Properties predicted by machine learning for known or invented materials.

cubic Ni2TiGe (Fm-3m) was studied in ML-DFT-r2SCAN, where its direction-averaged coefficient of linear thermal expansion (CLTE) at room temperature equals 14.3 ×10⁻⁶ K⁻¹.
Within ML-r2SCAN+rVV10 with HSE06 band edges, 1L-MoSi2N4/Td-MoTe2 (remark: this method failed a lab check) is found to have a ΦBn of 1.03 eV.
Within ML-HSE06 with spin–orbit coupling, the InGaAs (31.25% In)/AlAsP (43.75% P) heterojunction on a (001) InAs substrate (remark: this method failed a lab check) is found to have a conduction band offset ΔEc (positive if lower in In0.3125Ga0.6875As) of 0.52 eV.
The (130) surface of LaThNiN (Cmcm) was studied in ML-DFT-r2SCAN, where its surface formation energy equals 0.97 J/m².
orthorhombic RbSeCN(100) surface (Pnma) (from the bulk band edges) was studied in ML-r2SCAN+rVV10, where its ionization energy equals 5.60 eV.
Within ML-RPBE, the (001) surface of UPd2Si2 (I4/mmm) is found to have a DFT-RPBE OH adsorption energy of -1.37 eV.
Within ML-r2SCAN+U, monoclinic Fe2Os2O7 (C2/m) is found to have a hole mass of 2.79 m₀.
Within ML-r2SCAN+rVV10, CuZn(110) bonded to bixbyite-type In2O3(110) (remark: this method failed a lab check) is found to have a work of separation W_sep of 1.52 J/m².